{"formula": "Ca2LaAgS4", "sg": "P2/m", "xc": "ML-r2SCAN", "electron effective mass m* [m_e]": 0.58}
{"formula": "Rb2NaCuCl6", "sg": "Fm-3m", "xc": "ML-r²SCAN+rVV10", "electron effective mass m* [m_e]": 1.21}
{"formula": "Ba2Sr2As2O", "sg": "I4/mmm", "xc": "ML-r²SCAN+rVV10", "electron effective mass m* [m_e]": 0.263}
{"formula": "Sc3Al4Ag3Te9Se3", "sg": "Cm", "xc": "ML-r2SCAN", "electron effective mass m* [m_e]": 1.10}
{"formula": "Cs3TlPt2(CN)8·3H2O", "sg": "C2/c", "xc": "ML-r²SCAN+rVV10", "electron effective mass m* [m_e]": 0.60}
{"formula": "CaMgH2I3Cl3", "sg": "C2/c", "xc": "ML-r²SCAN+rVV10", "electron effective mass m* [m_e]": 0.93}
{"formula": "K3Cs3N2O8", "sg": "Pbcn", "xc": "ML-r2SCAN", "electron effective mass m* [m_e]": 0.59}
{"formula": "Ni5O5·H2O", "sg": "P-1", "xc": "ML-r²SCAN+U", "electron effective mass m* [m_e]": 0.56}